Neural-network predictions for materials that may not exist:

Calculations on the junction between Si0.8125Ge0.1875 and Al0.0625Ga0.9375As0.375Sb0.625, coherently strained to (110)-oriented Ge with ML-HSE06 + spin-orbit coupling (remark: this method failed a lab check) yield a valence band step from Al0.0625Ga0.9375As0.375Sb0.625 to Si0.8125Ge0.1875 of -0.7 eV.
Calculations on In0.1875Al0.375Ga0.4375As/Al0.3125Ga0.6875As on Si0.03125Ge0.84375Sn0.125(001) with ML-HSE06 + spin-orbit coupling (remark: this method failed a lab check) yield a valence band step from Al0.3125Ga0.6875As to In0.1875Al0.375Ga0.4375As of -0.1 eV.
With ML-HSE06 + spin-orbit coupling, we obtain for the junction between Zn0.6875Cd0.3125Se and Zn0.5625Cd0.1875Mg0.25S0.4375Se0.125Te0.4375, coherently strained to (001)-oriented Zn0.5625Cd0.4375Se0.75Te0.25 (remark: this method failed a lab check) a valence band step from Zn0.5625Cd0.1875Mg0.25S0.4375Se0.125Te0.4375 to Zn0.6875Cd0.3125Se of -0.2 eV.
Calculations on the junction between ZnS0.625Te0.375 and GaAs, coherently strained to (001)-oriented In0.375Ga0.625As with ML-HSE06 + spin-orbit coupling (remark: this method failed a lab check) yield a valence band step from GaAs to ZnS0.625Te0.375 of -0.5 eV.
Calculations on the junction between In0.125Ga0.875As0.375Sb0.625 and In0.125Al0.875Sb, coherently strained to (001)-oriented InP with ML-HSE06 + spin-orbit coupling (remark: this method failed a lab check) yield a valence band step from In0.125Al0.875Sb to In0.125Ga0.875As0.375Sb0.625 of 0.1 eV.
Calculations on In0.6875Al0.3125As0.5625Sb0.4375/AlAs0.5Sb0.5 on GaSb(001) with ML-HSE06 + spin-orbit coupling (remark: this method failed a lab check) yield a valence band step from AlAs0.5Sb0.5 to In0.6875Al0.3125As0.5625Sb0.4375 of 0.2 eV.
With ML-HSE06 + spin-orbit coupling, we obtain for the junction between In0.75Al0.1875Ga0.0625As and GaAs0.625P0.375, coherently strained to (001)-oriented GaSb (remark: this method failed a lab check) a valence band step from GaAs0.625P0.375 to In0.75Al0.1875Ga0.0625As of -0.3 eV.
With ML-HSE06 + spin-orbit coupling, we obtain for the junction between In0.125Al0.1875Ga0.6875N and Al0.6875Ga0.3125N, coherently strained to (0001)-oriented ZnO (remark: this method failed a lab check) a valence band step from Al0.6875Ga0.3125N to In0.125Al0.1875Ga0.6875N of 0.3 eV.
Calculations on In0.6875Ga0.3125As/In0.3125Al0.6875As on GaSb(110) with ML-HSE06 + spin-orbit coupling (remark: this method failed a lab check) yield a valence band step from In0.3125Al0.6875As to In0.6875Ga0.3125As of 0.2 eV.
With ML-HSE06 + spin-orbit coupling, we obtain for Al0.1875Ga0.8125As0.3125Sb0.6875/InAs on InP(001) (remark: this method failed a lab check) a valence band step from InAs to Al0.1875Ga0.8125As0.3125Sb0.6875 of 0.4 eV.
Calculations on In0.6875Al0.125Ga0.1875P/In0.25Al0.75As on InP(001) with ML-HSE06 + spin-orbit coupling (remark: this method failed a lab check) yield a valence band step from In0.25Al0.75As to In0.6875Al0.125Ga0.1875P of -0.1 eV.
Calculations on the junction between Si0.3125Ge0.625Sn0.0625 and Ge, coherently strained to (110)-oriented MgS0.9375Te0.0625 with ML-HSE06 + spin-orbit coupling (remark: this method failed a lab check) yield a valence band step from Ge to Si0.3125Ge0.625Sn0.0625 of -0.1 eV.
With ML-HSE06 + spin-orbit coupling, we obtain for the junction between GaSb and Zn0.1875Cd0.8125Se, coherently strained to (001)-oriented In0.55Ga0.45As (remark: this method failed a lab check) a valence band step from Zn0.1875Cd0.8125Se to GaSb of 1.6 eV.
With ML-HSE06 + spin-orbit coupling, we obtain for the junction between GaAs0.1875Sb0.8125 and In0.875Ga0.125As, coherently strained to (001)-oriented InP (remark: this method failed a lab check) a valence band step from In0.875Ga0.125As to GaAs0.1875Sb0.8125 of 0.6 eV.
With ML-HSE06 + spin-orbit coupling, we obtain for Ge/In0.125Ga0.875As on GaAs(001) (remark: this method failed a lab check) a valence band step from In0.125Ga0.875As to Ge of 0.5 eV.
Calculations on the junction between In0.0625Al0.3125Ga0.625P and ZnS0.25Se0.75, coherently strained to (001)-oriented In0.0625Al0.9375P with ML-HSE06 + spin-orbit coupling (remark: this method failed a lab check) yield a valence band step from ZnS0.25Se0.75 to In0.0625Al0.3125Ga0.625P of 0.3 eV.
Calculations on InAs0.375P0.625/In0.875Al0.125As0.8125P0.1875 on GaAs(001) with ML-HSE06 + spin-orbit coupling (remark: this method failed a lab check) yield a valence band step from In0.875Al0.125As0.8125P0.1875 to InAs0.375P0.625 of -0.2 eV.
Calculations on the junction between Al0.0625Ga0.9375Sb and In0.125Ga0.875As0.3125Sb0.6875, coherently strained to (001)-oriented In0.125Al0.875Sb with ML-HSE06 + spin-orbit coupling (remark: this method failed a lab check) yield a valence band step from In0.125Ga0.875As0.3125Sb0.6875 to Al0.0625Ga0.9375Sb of 0.0 eV.
Calculations on the junction between GaAs0.9375Sb0.0625 and Al0.0625Ga0.9375As0.4375P0.5625, coherently strained to (001)-oriented GaAs with ML-HSE06 + spin-orbit coupling (remark: this method failed a lab check) yield a valence band step from Al0.0625Ga0.9375As0.4375P0.5625 to GaAs0.9375Sb0.0625 of 0.3 eV.
Calculations on the junction between GaAs and In0.1875Al0.6875Ga0.125As, coherently strained to (001)-oriented GaP with ML-HSE06 + spin-orbit coupling (remark: this method failed a lab check) yield a valence band step from In0.1875Al0.6875Ga0.125As to GaAs of 0.3 eV.
Calculations on the junction between In0.4375Ga0.5625As0.375Sb0.625 and In0.3125Al0.6875As, coherently strained to (001)-oriented AlAs with ML-HSE06 + spin-orbit coupling (remark: this method failed a lab check) yield a valence band step from In0.3125Al0.6875As to In0.4375Ga0.5625As0.375Sb0.625 of 1.2 eV.
Calculations on In0.8125Al0.1875As0.625P0.375/GaAs0.0625Sb0.9375 on GaSb(001) with ML-HSE06 + spin-orbit coupling (remark: this method failed a lab check) yield a valence band step from GaAs0.0625Sb0.9375 to In0.8125Al0.1875As0.625P0.375 of -0.7 eV.
With ML-HSE06 + spin-orbit coupling, we obtain for In0.625Ga0.375P/GaAs on In0.375Ga0.625As(110) (remark: this method failed a lab check) a valence band step from GaAs to In0.625Ga0.375P of -0.5 eV.
With ML-HSE06 + spin-orbit coupling, we obtain for In0.9375Al0.0625As0.125P0.875/Zn0.625Cd0.375Se on InP(001) (remark: this method failed a lab check) a valence band step from Zn0.625Cd0.375Se to In0.9375Al0.0625As0.125P0.875 of 0.4 eV.
Calculations on the junction between In0.1875Ga0.8125As and Al0.625Ga0.375As0.1875P0.8125, coherently strained to (001)-oriented GaAs with ML-HSE06 + spin-orbit coupling (remark: this method failed a lab check) yield a valence band step from Al0.625Ga0.375As0.1875P0.8125 to In0.1875Ga0.8125As of 0.7 eV.
Calculations on the junction between In0.1875Al0.8125N and In0.3125Al0.5625Ga0.125N, coherently strained to (0001)-oriented GaN with ML-HSE06 + spin-orbit coupling (remark: this method failed a lab check) yield a valence band step from In0.3125Al0.5625Ga0.125N to In0.1875Al0.8125N of -0.4 eV.
With ML-HSE06 + spin-orbit coupling, we obtain for In0.625Al0.1875Ga0.1875Sb/InP on InP0.125Sb0.875(001) (remark: this method failed a lab check) a valence band step from InP to In0.625Al0.1875Ga0.1875Sb of 0.4 eV.
Calculations on the junction between GaSb and In0.8125Al0.1875Sb, coherently strained to (110)-oriented CdS0.1875Te0.8125 with ML-HSE06 + spin-orbit coupling (remark: this method failed a lab check) yield a valence band step from In0.8125Al0.1875Sb to GaSb of 0.1 eV.
Calculations on the junction between GaSb and In0.8125Al0.1875As0.6875Sb0.3125, coherently strained to (001)-oriented In0.875Al0.125As with ML-HSE06 + spin-orbit coupling (remark: this method failed a lab check) yield a valence band step from In0.8125Al0.1875As0.6875Sb0.3125 to GaSb of 0.4 eV.
Calculations on the junction between Si0.5625Ge0.4375 and In0.3125Al0.6875As0.375P0.625, coherently strained to (001)-oriented Si0.25Ge0.75 with ML-HSE06 + spin-orbit coupling (remark: this method failed a lab check) yield a valence band step from In0.3125Al0.6875As0.375P0.625 to Si0.5625Ge0.4375 of 0.7 eV.
With ML-HSE06 + spin-orbit coupling, we obtain for the junction between Ge and ZnSe0.8125Te0.1875, coherently strained to (001)-oriented In0.875Ga0.125P (remark: this method failed a lab check) a valence band step from ZnSe0.8125Te0.1875 to Ge of 1.2 eV.
Calculations on the junction between GaAs0.75P0.25 and ZnSe0.8125Te0.1875, coherently strained to (001)-oriented GaAs with ML-HSE06 + spin-orbit coupling (remark: this method failed a lab check) yield a valence band step from ZnSe0.8125Te0.1875 to GaAs0.75P0.25 of 0.5 eV.